Crystal  Space group  Case  Functional  Remark  Result
Mg2Sn (111) [Fm-3m]/Bi2Te3 (0001) [R-3m] stack  -  -  ML-r2SCAN+rVV10 with HSE06 band edges  -  valence-band edge of Mg2Sn above that of Bi2Te3 1.3 eV
Rh2CrIr  Fm-3m, No. 225  -  ML-r2SCAN  -  heat of formation -0.1 eV atom⁻¹
Ba2MgWO6 (100) [Fm-3m]/GeS (100) [Pnma] stack, fit 2  -  -  ML-r2SCAN+rVV10 with HSE06 band edges  -  valence-band edge of Ba2MgWO6 above that of GeS -2.4 eV
SrIrO4  I4_1/a, No. 88  (001) facet, from the bulk band edges  ML-HSE06  -  IP 6.8 eV
La2Pd4Ni3As  P-4m2, No. 115  -  ML-r2SCAN  -  predicted energy gap 0.0 eV
Te8AsS  P4mm  -  ML-r2SCAN  -  G 11 GPa
Cs3SbAs2SeS6  P2  (10-1) surface  ML-r2SCAN  -  IP 4.4 eV
In (101)/ML HfSe2 contact  -  -  ML-r2SCAN+rVV10 with HSE06 band edges  this method failed a lab check  Schottky barrier Φ_n 0.2 eV